TaNaN2 (R3)
functional: ML-GGA-PBEsol
shear modulus: 21.6 GPa

Cu23Ti3Ga2 (P4/mmm)
functional: ML-r²SCAN
predicted band gap: 0.00 eV

ScSe5 (Cmcm), (010) surface
functional: ML-r²SCAN+D4
surface energy: 0.11 J/m2

interface between MoPt2Si3 and GaP(100)
functional: ML-r²SCAN
interface energy: 0.90 J/m²

Mg5SbIrPd5Pt (P-42m)
functional: ML-r²SCAN
energy of formation: -0.62 eV/atom

orthorhombic GaO2H(100) contacted by orthorhombic ZrPtGe(100)
functional: ML-r²SCAN+rVV10 with HSE06 band edges
remark: this method failed a lab check
electron barrier: 0.48 eV

ZnPt5Ga6(121) surface (Immm)
functional: ML-r²SCAN
work function: 4.63 eV

NbSr2Na3Se6 (C2/m)
functional: ML-r²SCAN
mean electron mass: 1.14 m_e

MgBe2Te2Se (P21), (011) surface
functional: ML-r²SCAN
ionization energy: 6.00 eV

ZnSrSiSe4(110) surface (Ama2)
functional: ML-r²SCAN
ionization energy: 6.14 eV

In3SbS4(110) surface (P2_1/m)
functional: ML-r²SCAN+rVV10
ionization energy: 5.58 eV

SrLuO4 (P-1)
functional: ML-r²SCAN0
electronic permittivity: 3.04

C11H15N3OCr (P-1)
functional: ML-r²SCAN+rVV10
predicted band gap: 2.52 eV

interface of β-In0.25Al0.75GaO3 with β-AlGaO3, (001) orientation, at the in-plane lattice constant of β-Al0.5Ga1.5O3
functional: an ML model of a dielectric-dependent hybrid with spin–orbit coupling
remark: this method failed a lab check
hole barrier from the first layer into the second: 0.11 eV

MnFe2O5 (Pnnm), (010) surface
functional: ML-GGA-PBEsol
surface energy: 0.97 J/m2

In in Ti at 450 K
functional: ML-r²SCAN
free energy of segregation to grain boundaries: -0.24 eV

CdFr6Br2Cl6 (Fm-3m)
functional: ML-r²SCAN
predicted band gap: 4.05 eV

CuNb2S6 (C2/m)
functional: ML-r²SCAN+rVV10
energy of formation: -0.86 eV/atom

C16H6O8Pb2 (C2/m), O-site N
functional: ML-HSE
remark: further charges may be stable
transition level above valence band (0/-1): 1.48 eV

Nb0.53Ti0.36Ta0.11Ox glass
functional: ML-r²SCAN
remark: a learned potential made the glass
static dielectric constant: 26.0

TiZrSr4Na4O10 (P4)
functional: ML-r²SCAN
mean electron mass: 2.9 m_e

rhombohedral BaSiF6(11-20) with a cubic BaTe(100) overlayer
functional: ML-r²SCAN+rVV10 with HSE06 band edges
valence offset (film less substrate): 5.86 eV

interface between ZrPt3 and CdTe(110)
functional: ML-r²SCAN
interface energy: 1.09 J/m²

interface between VB2 and ZnSe(110)
functional: ML-r²SCAN with HSE06 band edges
remark: this method failed a lab check
electron barrier: 0.81 eV